Estimated by a model fitted to DFT

Formula & Functional & Remark & Interfacial work of separation [J m-2] \\
\hline
Ag$_2$F (01-11)/Mg$_2$Ge (110) interface & ML-estimated r²SCAN+rVV10 & this method failed a lab check: work of separation & 2.4 \\
I-4 Cu2ZnSnS4(001) on P-4m2 Ga2AsP(001) [zincblende (100)] & ML-estimated r²SCAN+rVV10 & - & 1.7 \\
KTaO$_3$ (110)/MgAl$_2$O$_4$ (110) interface & ML-estimated r²SCAN+rVV10 & - & 2.7 \\
LaZn (100)/CrB$_4$ (101) interface & ML-estimated r²SCAN+rVV10 & - & 3.3 \\
V$_3$Sn (100)/TiAl$_3$ (001) interface & ML-estimated r²SCAN+rVV10 & - & 3.2 \\
SnO (001)/ScAlN$_2$ (010) [wurtzite (10-10)] interface & ML-estimated r²SCAN+rVV10 & - & 0.9 \\
ThSe (100)/NbPd$_3$ (001) interface & ML-estimated r²SCAN+rVV10 & - & 2.4 \\
TiRu (100)/VIr$_3$ (100) interface & ML-estimated r²SCAN+rVV10 & - & 5.9 \\
Ti (0001) in contact with Li-ended LiAlO$_2$ (101) & ML-estimated r²SCAN+rVV10 & this method failed a lab check: a work of adhesion's change between two substrates & 1.3 \\
Ni (001) in contact with InTaO$_4$ (−111) & ML-estimated r²SCAN+rVV10 & this method failed a lab check: a work of adhesion's change between two substrates & 1.8 \\
CaSb$_2$O$_6$ (10-12)/ferroelectric orthorhombic HfO$_2$ (100) interface & ML-estimated r²SCAN+rVV10 & - & 2.1 \\
SrCN$_2$ (01-12)/CaP (10-10) interface & ML-estimated r²SCAN+rVV10 & - & 0.9 \\
YPtSb (110)/LaScO$_3$ (001) interface & ML-estimated r²SCAN+rVV10 & - & 1.2 \\
Cmce Ga(111) on R-3m KDyS2(10-14) & ML-estimated r²SCAN+rVV10 & this method failed a lab check: work of separation & 0.8 \\
Re (0001) in contact with polar orthorhombic hafnia-structured ZrO$_2$ (110) & ML-estimated r²SCAN+rVV10 & this method failed a lab check: a work of adhesion's change between two substrates & 1.9 \\
R-3m Bi(01-12) on Pnnm FeP2(010) & ML-estimated r²SCAN+rVV10 & this method failed a lab check: work of separation & 1.2 \\
MgAu (100)/Ba$_2$Nb$_5$O$_9$ (001) interface & ML-estimated r²SCAN+rVV10 & - & 1.4 \\
Pt$_2$Ge (10-10)/GeSb$_2$Te$_4$ (0001) interface & ML-estimated r²SCAN+rVV10 & this method failed a lab check: work of separation & 1.1 \\
Ru (10-10)/ErMg (100) interface & ML-estimated r²SCAN+rVV10 & - & 4.1 \\
Ag (100)/LaCuOS (001) interface & ML-estimated r²SCAN+rVV10 & this method failed a lab check: work of separation & 1.7 \\
RbTmO$_2$ (10-14)/Nd$_2$O$_3$ (01-11) interface & ML-estimated r²SCAN+rVV10 & - & 1.3 \\
Pmc21 InGaN2(100) [wurtzite (11-20)] on Pn-3m Cu2O(111) & ML-estimated r²SCAN+rVV10 & - & 1.6 \\
Ti$_3$O (10-10)/HfB$_{12}$ (111) interface & ML-estimated r²SCAN+rVV10 & - & 5.5 \\
CoCr$_2$O$_4$ (110)/As$_2$Se$_3$ (010) interface & ML-estimated r²SCAN+rVV10 & - & 0.8 \\